Estimates, from a fitted model

For each compound: ML-estimated bandgap [electron volts]; ML-estimated bulk modulus [GPa]
CuPS₀.₉₈C₀.₀₂N [R3m, rhombohedral] is 3.08 60
CsSr2F5 is 10.04 43.6
rubidium zinc hafnium sulfide (Rb₂ZnHf₃S₈) is 2.26 41.9
rubidium thallium tungsten chloride (Rb₄Tl₃W₂Cl₁₅) is 1.70 14.9
magnesium vanadium telluride (MgVTe₃) is 0.32 38.4
K2In3Ag4Sb3Te12 is 0.76 26.3
La4SbBSe9 is 1.59 50
Zr1.86Na0.8Rb0.2S4 is 1.91 46.4